Surrogate-model predictions

With ML-estimated DFT-HSE06, we obtain for a defect pair of Li substituting for La and an O self-interstitial (Li_La–O_i) in hexagonal La2O3 [P-3m1, no. 164] (remark: shallow levels aren't counted) a transition level above valence band (+2/0) of 0.91 eV.
Calculations on a defect pair of Mg substituting for Ga and O substituting for P (Mg_Ga–O_P) in GaP with ML-DFT-HSE06 (remark: shallow levels aren't counted) yield a transition level above valence band (-1/-2) of 1.9 eV.
Calculations on Nb on Zr's site next to interstitial Ni in monoclinic ZrO2 [P21/c] with estimated DFT-HSE06 (remark: shallow levels aren't counted) yield a transition level above valence band (+1/0) of 3.73 eV.
With estimated DFT-HSE06, we obtain for a defect pair of F substituting for O and a Mn interstitial (F_O–Mn_i) in o-HfO2 [Pca21, no. 29] (remark: shallow levels aren't counted) a transition level above valence band (+5/+4) of 1.34 eV.
With ML-estimated DFT-HSE06, we obtain for F on O's site next to interstitial N in MgO [Fm-3m] (remark: shallow levels aren't counted) a transition level above valence band (+3/+2) of 0.63 eV.
With estimated DFT-HSE06, we obtain for Ba on Ga's site next to Cd on Ga's site in wurtzite GaN [P63mc] (remark: shallow levels aren't counted) a transition level above valence band (0/-1) of 0.99 eV.
Calculations on a defect pair of an O vacancy defect and a Cr interstitial (v_O–Cr_i) in wurtzite BeO [P63mc, no. 186] with estimated DFT-HSE06 (remark: shallow levels aren't counted) yield a transition level above valence band (0/-2) of 7.36 eV.
With ML-predicted DFT-HSE06, we obtain for a defect pair of Zn substituting for Hf and a Zr self-interstitial (Zn_Hf–Zr_i) in ordered Hf0.5Zr0.5O2 [Pc, no. 7] (ordered alloy structure) (remark: shallow levels aren't counted) a transition level above valence band (+3/+2) of 0.26 eV.
With estimated DFT-HSE06, we obtain for a defect pair of P at a substitutional site and Sb at a substitutional site (P_C–Sb_C) in diamond (C) (remark: shallow levels aren't counted) a transition level above valence band (0/-1) of 4.9 eV.
Calculations on Mg on Zn's site next to interstitial Ga in InGaZnO4 [P2/m] (an ordered alloy) with estimated DFT-HSE06 (remark: shallow levels aren't counted) yield a transition level above valence band (+3/+1) of 2.6 eV.
With estimated DFT-HSE06, we obtain for a defect pair of Al substituting for Si and a F interstitial (Al_Si–F_i) in 4H-SiC (remark: shallow levels aren't counted) a transition level above valence band (0/-2) of 1.59 eV.
With ML-estimated DFT-HSE06, we obtain for As on Si's site next to Lu on Si's site in α-quartz SiO2 [P3221] (remark: shallow levels aren't counted) a transition level above valence band (+1/0) of 1.03 eV.
Calculations on a defect pair of C substituting for Se and a W self-interstitial (C_Se–W_i) in 2H-WSe2 [P63/mmc, no. 194] with ML-predicted DFT-HSE06 (remark: shallow levels aren't counted) yield a transition level above valence band (+1/0) of 0.43 eV.
With ML-predicted DFT-HSE06, we obtain for a defect pair of Al substituting for Ga and P substituting for Ga (Al_Ga–P_Ga) in monoclinic Ga2O3 (remark: shallow levels aren't counted) a transition level above valence band (+2/0) of 3.69 eV.
With ML-predicted DFT-HSE06, we obtain for a defect pair of La substituting for Ga and a Fe interstitial (La_Ga–Fe_i) in GaSb (remark: shallow levels aren't counted) a transition level above valence band (+1/0) of 0.27 eV.
Calculations on a defect pair of B substituting for Al and Ge substituting for La (B_Al–Ge_La) in rhombohedral LaAlO3 with ML-estimated DFT-HSE06 (remark: shallow levels aren't counted) yield a transition level above valence band (+3/+2) of 0.19 eV.